These calculated values have been blurred a little, so none is exact

| Compound | Case | Theory | Remark | Result |
|---|---|---|---|---|
| polar orthorhombic HfO2 | Si on Hf's site next to a vacancy of Hf | approximate HSE06 | Si_Hf–v_Hf(-4) may not be converged; v_Hf(-4) may not be converged; v_Hf can rearrange into a lower defect | energy gain upon Si_Hf(0) + v_Hf(-4) → Si_Hf–v_Hf(-4) 1.52 eV |
| 4H-SiC | Ge on Si's site next to interstitial H | approximate HSE06 | - | binding energy associated with Ge_Si(0) + H_i(+1) → Ge_Si–H_i(+1) -0.07 eV |
| hexagonal GaN | C on Ga's site next to Fe on Ga's site | approximate HSE06 | - | neutral-state association energy 1.67 eV |